β-(Al$_x$Ga$_{1-x}$)$_2$O$_3$ (x = 0.375)/β-Al$_{1.25}$In$_{0.5}$Ga$_{0.25}$O$_3$ heterojunction, pseudomorphic on β-In$_{0.5}$Ga$_{1.5}$O$_3$(010) by an ML model of a dielectric-dependent hybrid + spin-orbit coupling (remark: this method failed a lab check) => conduction band offset ΔE$_c$ (positive if lower in the first layer) -0.18 eV
SrHf$_x$Sn$_{1-x}$O$_3$ (x = 0.75)/LaScO$_3$ heterojunction, pseudomorphic on Ba$_{0.5}$Sr$_{0.5}$ZrO$_3$(001) by an ML model of a dielectric-dependent hybrid + spin-orbit coupling (remark: this method failed a lab check) => conduction band offset ΔE$_c$ (positive if lower in the first layer) 0.08 eV
LaGaO3/Ba0.5Ca0.5Sn0.75Ge0.25O3 on AgTaO3(001) by an ML model of a dielectric-dependent hybrid + spin-orbit coupling (remark: this method failed a lab check) => conduction band offset ΔE$_c$ (positive if lower in the first layer) -2.39 eV
β-Al$_{1.5}$In$_{0.25}$Ga$_{0.25}$O$_3$/β-AlIn$_x$Ga$_{1-x}$O$_3$ (x = 0.5) heterojunction, pseudomorphic on β-Ga$_2$O$_3$($\bar{2}$01) by an ML model of a dielectric-dependent hybrid + spin-orbit coupling (remark: this method failed a lab check) => conduction band offset ΔE$_c$ (positive if lower in the first layer) -0.71 eV
PbZr0.75Ti0.25O3/BaTiO3 on KNbO3(001) by an ML model of a dielectric-dependent hybrid + spin-orbit coupling (remark: this method failed a lab check) => conduction band offset ΔE$_c$ (positive if lower in the first layer) -0.65 eV
BiGaO3/Y0.5Bi0.5ScO3 on KNbO3(001) by an ML model of a dielectric-dependent hybrid + spin-orbit coupling (remark: this method failed a lab check) => conduction band offset ΔE$_c$ (positive if lower in the first layer) 1.16 eV
NaSbO$_3$/Sr$_x$Pb$_{1-x}$ZrO$_3$ (x = 0.5) heterojunction, pseudomorphic on LaScO$_3$(001) by an ML model of a dielectric-dependent hybrid + spin-orbit coupling (remark: this method failed a lab check) => conduction band offset ΔE$_c$ (positive if lower in the first layer) 2.90 eV
K0.5Na0.5TaO3/BiScO3 on SrSnO3(001) by an ML model of a dielectric-dependent hybrid + spin-orbit coupling (remark: this method failed a lab check) => conduction band offset ΔE$_c$ (positive if lower in the first layer) 0.46 eV
La$_{0.5}$Y$_{0.5}$Ga$_{0.5}$Lu$_{0.5}$O$_3$/LaAl$_x$Sc$_{1-x}$O$_3$ (x = 0.5) heterojunction, pseudomorphic on KNbO$_3$(001) by an ML model of a dielectric-dependent hybrid + spin-orbit coupling (remark: this method failed a lab check) => conduction band offset ΔE$_c$ (positive if lower in the first layer) -0.42 eV
β-AlIn$_x$Ga$_{1-x}$O$_3$ (x = 0.5)/β-Al$_{0.75}$In$_{0.5}$Ga$_{0.75}$O$_3$ heterojunction, pseudomorphic on β-Al$_{0.25}$Ga$_{1.75}$O$_3$(010) by an ML model of a dielectric-dependent hybrid + spin-orbit coupling (remark: this method failed a lab check) => conduction band offset ΔE$_c$ (positive if lower in the first layer) -0.08 eV
KTaO3/LaScO3 on SrTiO3(001) by an ML model of a dielectric-dependent hybrid + spin-orbit coupling (remark: this method failed a lab check) => conduction band offset ΔE$_c$ (positive if lower in the first layer) 2.69 eV
Sr$_{0.5}$Ca$_{0.5}$Zr$_{0.75}$Hf$_{0.25}$O$_3$/BaHf$_x$Ti$_{1-x}$O$_3$ (x = 0.25) heterojunction, pseudomorphic on NaSbO$_3$(001) by an ML model of a dielectric-dependent hybrid + spin-orbit coupling (remark: this method failed a lab check) => conduction band offset ΔE$_c$ (positive if lower in the first layer) -2.13 eV
β-Al$_{0.25}$In$_{0.5}$Ga$_{1.25}$O$_3$/β-(Al$_x$Ga$_{1-x}$)$_2$O$_3$ (x = 0.625) heterojunction, pseudomorphic on β-Al$_{0.75}$Ga$_{1.25}$O$_3$($\bar{2}$01) by an ML model of a dielectric-dependent hybrid + spin-orbit coupling (remark: this method failed a lab check) => conduction band offset ΔE$_c$ (positive if lower in the first layer) 1.21 eV
BaZr$_x$Ge$_{1-x}$O$_3$ (x = 0.25)/KTaO$_3$ heterojunction, pseudomorphic on SrTiO$_3$(001) by an ML model of a dielectric-dependent hybrid + spin-orbit coupling (remark: this method failed a lab check) => conduction band offset ΔE$_c$ (positive if lower in the first layer) -0.44 eV
CaSnO3/K0.5Ag0.5TaO3 on NaNbO3(001) by an ML model of a dielectric-dependent hybrid + spin-orbit coupling (remark: this method failed a lab check) => conduction band offset ΔE$_c$ (positive if lower in the first layer) -0.78 eV
Sr$_{0.5}$Pb$_{0.5}$Sn$_{0.75}$Ti$_{0.25}$O$_3$/Ba$_x$Pb$_{1-x}$TiO$_3$ (x = 0.5) heterojunction, pseudomorphic on PbSn$_{0.5}$Ti$_{0.5}$O$_3$(001) by an ML model of a dielectric-dependent hybrid + spin-orbit coupling (remark: this method failed a lab check) => conduction band offset ΔE$_c$ (positive if lower in the first layer) -1.29 eV
LaInO$_3$/BaTiO$_3$ heterojunction, pseudomorphic on NdScO$_3$(001) by an ML model of a dielectric-dependent hybrid + spin-orbit coupling (remark: this method failed a lab check) => conduction band offset ΔE$_c$ (positive if lower in the first layer) -1.70 eV
β-(Al$_x$Ga$_{1-x}$)$_2$O$_3$ (x = 0.375)/β-Al$_{0.5}$In$_{0.25}$Ga$_{1.25}$O$_3$ heterojunction, pseudomorphic on β-In$_{0.25}$Ga$_{1.75}$O$_3$(001) by an ML model of a dielectric-dependent hybrid + spin-orbit coupling (remark: this method failed a lab check) => conduction band offset ΔE$_c$ (positive if lower in the first layer) -0.39 eV
SrTiO3/CaZr0.75Ti0.25O3 on PrScO3(001) by an ML model of a dielectric-dependent hybrid + spin-orbit coupling (remark: this method failed a lab check) => conduction band offset ΔE$_c$ (positive if lower in the first layer) 0.87 eV
La$_x$Y$_{1-x}$InO$_3$ (x = 0.5)/KNbO$_3$ heterojunction, pseudomorphic on GdScO$_3$(001) by an ML model of a dielectric-dependent hybrid + spin-orbit coupling (remark: this method failed a lab check) => conduction band offset ΔE$_c$ (positive if lower in the first layer) -2.05 eV
Y$_x$Bi$_{1-x}$ScO$_3$ (x = 0.5)/Ba$_x$Pb$_{1-x}$TiO$_3$ (x = 0.5) heterojunction, pseudomorphic on SrTiO$_3$(001) by an ML model of a dielectric-dependent hybrid + spin-orbit coupling (remark: this method failed a lab check) => conduction band offset ΔE$_c$ (positive if lower in the first layer) -1.82 eV
Ba0.5Sr0.5HfO3/AgTa0.25Sb0.75O3 on LaScO3(001) by an ML model of a dielectric-dependent hybrid + spin-orbit coupling (remark: this method failed a lab check) => conduction band offset ΔE$_c$ (positive if lower in the first layer) -3.15 eV
β-Al$_x$In$_{1-x}$GaO$_3$ (x = 0.75)/β-Al$_{1.25}$In$_{0.5}$Ga$_{0.25}$O$_3$ heterojunction, pseudomorphic on β-In$_{0.25}$Ga$_{1.75}$O$_3$(010) by an ML model of a dielectric-dependent hybrid + spin-orbit coupling (remark: this method failed a lab check) => conduction band offset ΔE$_c$ (positive if lower in the first layer) -0.06 eV
PbSn$_x$Ti$_{1-x}$O$_3$ (x = 0.5)/SrZr$_x$Sn$_{1-x}$O$_3$ (x = 0.5) heterojunction, pseudomorphic on KTa$_{0.25}$Sb$_{0.75}$O$_3$(001) by an ML model of a dielectric-dependent hybrid + spin-orbit coupling (remark: this method failed a lab check) => conduction band offset ΔE$_c$ (positive if lower in the first layer) 2.30 eV
β-Al$_{1.5}$In$_{0.25}$Ga$_{0.25}$O$_3$/β-Al$_x$In$_{1-x}$GaO$_3$ (x = 0.5) heterojunction, pseudomorphic on β-Al$_{0.75}$Ga$_{1.25}$O$_3$(010) by an ML model of a dielectric-dependent hybrid + spin-orbit coupling (remark: this method failed a lab check) => conduction band offset ΔE$_c$ (positive if lower in the first layer) -1.15 eV
β-In0.25Ga1.75O3/β-Al1.25In0.25Ga0.5O3 on β-Al0.75In0.5Ga0.75O3(−201) by an ML model of a dielectric-dependent hybrid + spin-orbit coupling (remark: this method failed a lab check) => conduction band offset ΔE$_c$ (positive if lower in the first layer) 0.72 eV
NaTa0.25Sb0.75O3/NaSbO3 on SrTiO3(001) by an ML model of a dielectric-dependent hybrid + spin-orbit coupling (remark: this method failed a lab check) => conduction band offset ΔE$_c$ (positive if lower in the first layer) -1.17 eV
β-AlIn0.25Ga0.75O3/β-In0.25Ga1.75O3 on β-Al0.25Ga1.75O3(−201) by an ML model of a dielectric-dependent hybrid + spin-orbit coupling (remark: this method failed a lab check) => conduction band offset ΔE$_c$ (positive if lower in the first layer) -0.67 eV
SrZrO$_3$/La$_x$Y$_{1-x}$ScO$_3$ (x = 0.5) heterojunction, pseudomorphic on K$_{0.5}$Na$_{0.5}$TaO$_3$(001) by an ML model of a dielectric-dependent hybrid + spin-orbit coupling (remark: this method failed a lab check) => conduction band offset ΔE$_c$ (positive if lower in the first layer) 1.02 eV
YSc$_x$In$_{1-x}$O$_3$ (x = 0.75)/Ba$_x$Sr$_{1-x}$HfO$_3$ (x = 0.5) heterojunction, pseudomorphic on BaTiO$_3$(001) by an ML model of a dielectric-dependent hybrid + spin-orbit coupling (remark: this method failed a lab check) => conduction band offset ΔE$_c$ (positive if lower in the first layer) -1.07 eV
Ba$_x$Pb$_{1-x}$ZrO$_3$ (x = 0.5)/BaZrO$_3$ heterojunction, pseudomorphic on KNbO$_3$(001) by an ML model of a dielectric-dependent hybrid + spin-orbit coupling (remark: this method failed a lab check) => conduction band offset ΔE$_c$ (positive if lower in the first layer) 0.27 eV
LaGaO3/AgNb0.25Sb0.75O3 on SrHf0.25Ti0.75O3(001) by an ML model of a dielectric-dependent hybrid + spin-orbit coupling (remark: this method failed a lab check) => conduction band offset ΔE$_c$ (positive if lower in the first layer) -3.01 eV